Surrogate-model predictions for real and hypothetical materials (not calculations).

[ML-r2SCAN with HSE06 band edges] diamond (110) with a PdSn overlayer (remark: this method failed a lab check): electron barrier = 4.08 eV
[ML-r2SCAN with HSE06 band edges] LaPt5 on AlGaSb2(001) (remark: this method failed a lab check): electron barrier = 0.48 eV
[ML-r2SCAN with HSE06 band edges] AlN (000-1) with a ScGa overlayer (remark: this method failed a lab check): electron barrier = 2.05 eV
[ML-r2SCAN with HSE06 band edges] β-Ga2O3 (-201) with a HfB2 overlayer (remark: this method failed a lab check): electron barrier = -0.11 eV
[ML-r2SCAN with HSE06 band edges] BAs (110) with a ScAu overlayer (remark: this method failed a lab check): electron barrier = 1.44 eV
[ML-r2SCAN with HSE06 band edges] HfC on SiGe(001) (remark: this method failed a lab check): electron barrier = 0.56 eV
[ML-r2SCAN with HSE06 band edges] Si (001) with an YSb overlayer, with interfacial Al (remark: this method failed a lab check): electron barrier = 0.40 eV
[ML-r2SCAN with HSE06 band edges] O-terminated diamond (111) with a VNi2Ga overlayer (remark: this method failed a lab check): electron barrier = 3.42 eV
[ML-r2SCAN with HSE06 band edges] GaAs (110) with a TaPd2 overlayer (remark: this method failed a lab check): electron barrier = 0.59 eV
[ML-r2SCAN with HSE06 band edges] SiGe (110) with a ZrSi overlayer (remark: this method failed a lab check): electron barrier = 0.58 eV
[ML-r2SCAN with HSE06 band edges] V3Pd on 4H-SiC(0001) (remark: this method failed a lab check): electron barrier = 0.97 eV
[ML-r2SCAN with HSE06 band edges] ZrN on Si(001), with segregated Ir (remark: this method failed a lab check): electron barrier = 0.50 eV
[ML-r2SCAN with HSE06 band edges] TaGe2 on AlSb(110) (remark: this method failed a lab check): electron barrier = 0.93 eV
[ML-r2SCAN with HSE06 band edges] Si (110) with a LaCu2 overlayer, with interfacial Se (remark: this method failed a lab check): electron barrier = 0.47 eV
[ML-r2SCAN with HSE06 band edges] O-terminated diamond (001) with a MgIn overlayer (remark: this method failed a lab check): electron barrier = 4.18 eV
[ML-r2SCAN with HSE06 band edges] 4H-SiC (0001) with a TaPt3 overlayer (remark: this method failed a lab check): electron barrier = 1.69 eV
[ML-r2SCAN with HSE06 band edges] 4H-SiC (0001) with a Mo2B overlayer (remark: this method failed a lab check): electron barrier = 1.15 eV
[ML-r2SCAN with HSE06 band edges] Si (001) with a Fe3Si overlayer, with interfacial Ba (remark: this method failed a lab check): electron barrier = 0.28 eV
[ML-r2SCAN with HSE06 band edges] Au3In on CdSe(0001) (remark: this method failed a lab check): electron barrier = 0.06 eV
[ML-r2SCAN with HSE06 band edges] Ta5As4 on SiGe(001) (remark: this method failed a lab check): electron barrier = 0.72 eV
[ML-r2SCAN with HSE06 band edges] AlGaN2 (10-10) with a Pt3Ga overlayer (remark: this method failed a lab check): electron barrier = 2.18 eV
[ML-r2SCAN with HSE06 band edges] N-terminated diamond (001) with a Rh2Ge overlayer (remark: this method failed a lab check): electron barrier = 3.24 eV
[ML-r2SCAN with HSE06 band edges] c-BN (001) with a ZrRuSi overlayer (remark: this method failed a lab check): electron barrier = 3.31 eV
[ML-r2SCAN with HSE06 band edges] ZnO (000-1) with an YIn overlayer (remark: this method failed a lab check): electron barrier = -0.12 eV
[ML-r2SCAN with HSE06 band edges] AlP (001) with an YS overlayer (remark: this method failed a lab check): electron barrier = 0.72 eV
[ML-r2SCAN with HSE06 band edges] InAlP2 (110) with a Hf5Sn3 overlayer (remark: this method failed a lab check): electron barrier = 0.96 eV
[ML-r2SCAN with HSE06 band edges] ZnO (10-10) with an Er3Si5 overlayer (remark: this method failed a lab check; 4f levels left out): electron barrier = -0.40 eV
[ML-r2SCAN with HSE06 band edges] AlN (10-10) with a Gd3Si5 overlayer (remark: this method failed a lab check; 4f levels left out): electron barrier = 2.40 eV
[ML-r2SCAN with HSE06 band edges] 6H-SiC (000-1) with a W5Si3 overlayer (remark: this method failed a lab check): electron barrier = 1.21 eV
[ML-r2SCAN with HSE06 band edges] AlN (000-1) with a LaPb3 overlayer (remark: this method failed a lab check): electron barrier = 3.01 eV
[ML-r2SCAN with HSE06 band edges] AlN (10-10) with a Nb3Au2 overlayer (remark: this method failed a lab check): electron barrier = 2.60 eV
[ML-r2SCAN with HSE06 band edges] LaRu2 on ZnTe(110) (remark: this method failed a lab check): electron barrier = 0.69 eV